Estimated by a model fitted to DFT

TiSi2(010) [Fddd] on top of cubic MgPd(110)
functional: ML-estimated r2SCAN+rVV10
ideal work of separation (W_sep): 2.4 J/m2

tetragonal CsN3(101) on top of rhombohedral AgInO2(01-12)
functional: ML-estimated r2SCAN+rVV10
ideal work of separation (W_sep): 0.6 J/m2

Im-3m Ir3Ge7(110) on Fm-3m Ni(110)
functional: ML-estimated r2SCAN+rVV10
ideal work of separation (W_sep): 3.6 J/m2

P6/mmm ScB2(10-11) on Fm-3m Al(110)
functional: ML-estimated r2SCAN+rVV10
ideal work of separation (W_sep): 2.6 J/m2

tetragonal Zr3Si(100) on top of Ruddlesden-Popper Ca3Ti2O7(100)
functional: ML-estimated r2SCAN+rVV10
remark: this method failed a lab check: work of separation
ideal work of separation (W_sep): 2.1 J/m2

orthorhombic NiGe(001) on top of tetragonal FePd(001)
functional: ML-estimated r2SCAN+rVV10
ideal work of separation (W_sep): 3.4 J/m2

Na(110) on a tugarinovite-type WO2(100) substrate
functional: ML-estimated r2SCAN+rVV10
remark: this method has passed no lab check, and failed one on pairs that react
separation work: 1.1 J/m2

F-43m GaN(110) on F-43m ZnSe(110)
functional: ML-estimated r2SCAN+rVV10
ideal work of separation (W_sep): 0.9 J/m2

hexagonal NdGa2(0001) on top of cubic LiBr(110)
functional: ML-estimated r2SCAN+rVV10
remark: this method failed a lab check: work of separation
ideal work of separation (W_sep): 0.7 J/m2

Co(0001) on Y-ended YB2(11−21) (aluminium diboride structure)
functional: ML-estimated r2SCAN+rVV10
remark: this method has passed no lab check, and failed one on pairs that react
separation work: 2.3 J/m2

B2 TiRe(111) on top of orthorhombic LaOS(110)
functional: ML-estimated r2SCAN+rVV10
remark: this method failed a lab check: work of separation
ideal work of separation (W_sep): 2.8 J/m2

P4/mmm CuAu(110) on C2/m TaSb2(001)
functional: ML-estimated r2SCAN+rVV10
ideal work of separation (W_sep): 2.8 J/m2

tetragonal CaO2(001) on top of hexagonal BN(0001)
functional: ML-estimated r2SCAN+rVV10
ideal work of separation (W_sep): 0.4 J/m2

Al(001) on an Al-terminated 312 MAX-type Ti3AlC2(0001) substrate
functional: ML-estimated r2SCAN+rVV10
remark: this method has passed no lab check, and failed one on pairs that react
separation work: 2.3 J/m2

P-3m1 Sm2O2Se(01-11) on F-43m GaAs(100)
functional: ML-estimated r2SCAN+rVV10
ideal work of separation (W_sep): 0.7 J/m2

chalcopyrite CuInTe2(110) on top of cubic SrS(100)
functional: ML-estimated r2SCAN+rVV10
ideal work of separation (W_sep): 0.4 J/m2

Immm V3B4(110) on Cmcm CaAg(010)
functional: ML-estimated r2SCAN+rVV10
ideal work of separation (W_sep): 2.2 J/m2

orthorhombic CaAg(001) on top of WC-type ZrTe(10-10)
functional: ML-estimated r2SCAN+rVV10
ideal work of separation (W_sep): 1.2 J/m2

cubic YH2(111) on top of cubic Cs2SnCl6(111)
functional: ML-estimated r2SCAN+rVV10
remark: this method failed a lab check: work of separation
ideal work of separation (W_sep): 1.7 J/m2

Pm-3m YZn(111) on Pm-3m NbO(100)
functional: ML-estimated r2SCAN+rVV10
ideal work of separation (W_sep): 3 J/m2

cubic TiRu(110) on top of cubic Ba3SnO(110)
functional: ML-estimated r2SCAN+rVV10
ideal work of separation (W_sep): 1.6 J/m2

cubic CoCr2O4(100) on top of cubic PbSe(110)
functional: ML-estimated r2SCAN+rVV10
ideal work of separation (W_sep): 1.1 J/m2

body-centered tetragonal In(001) on top of tetragonal InBi(001)
functional: ML-estimated r2SCAN+rVV10
ideal work of separation (W_sep): 0.6 J/m2

cubic LaRu2(111) on top of cubic K2Se(111)
functional: ML-estimated r2SCAN+rVV10
remark: this method failed a lab check: work of separation
ideal work of separation (W_sep): 1 J/m2